{"compound": "Rb₃InAs₂", "space_group": "Ibam, no. 72", "system": "neutral Rb-site vacancy, Rb-rich", "method": "ML-r²SCAN+rVV10", "defect formation energy [eV]": 1.54}